Properties predicted by machine learning (not simulated directly).

With ML-r2SCAN, we obtain for NaZnSb (space group No. 10) a hole polaron mass of 0.345 m_e.
With ML-r2SCAN, we obtain for AlWN3 (space group Cmcm) a hole polaron mass of 0.98 m_e.
Calculations on SrAu₂O₄ (space group No. 88) with ML-r2SCAN yield a hole polaron mass of 5.6 m_e.
Calculations on PdS (space group P42/mbc) with ML-r2SCAN yield a hole polaron mass of 1.14 m_e.
Calculations on Ba₂Ca(BO₃)₂ (space group No. 166) with ML-r2SCAN yield a hole polaron mass of 5.3 m_e.
With ML-r2SCAN+rVV10 and r2SCAN, we obtain for Pr₃TlSn₂Te₈Se₄ (space group No. 125) a hole polaron mass of 0.67 m_e.
With ML-r2SCAN, we obtain for Ba₂SrGa₂O₆ (space group No. 139) a hole polaron mass of 4.8 m_e.
With ML-r2SCAN, we obtain for Ca11Si9As16 (space group P1) a hole polaron mass of 1.17 m_e.
With ML-r2SCAN+rVV10 and r2SCAN, we obtain for Ba₄Te₃S (space group No. 65) a hole polaron mass of 0.88 m_e.
Calculations on NaZnAs (space group No. 129) with ML-r2SCAN yield a hole polaron mass of 0.62 m_e.
Calculations on BaCa₃Sn₄Te₈ (space group No. 14) with ML-r2SCAN yield a hole polaron mass of 0.38 m_e.
With ML-r2SCAN, we obtain for CsYMnTe₃ (space group No. 8) a hole polaron mass of 1.39 m_e.
With ML-r2SCAN+rVV10 and r2SCAN, we obtain for AgCoGeTe4 (space group I-4) a hole polaron mass of 0.41 m_e.
With ML-r2SCAN+rVV10 and r2SCAN, we obtain for NaYTe₂ (space group No. 122) a hole polaron mass of 0.87 m_e.
Calculations on ZrNF (space group No. 129) with ML-r2SCAN yield a hole polaron mass of 1.27 m_e.
With ML-r2SCAN, we obtain for WN2 (space group P-6m2) a hole polaron mass of 0.44 m_e.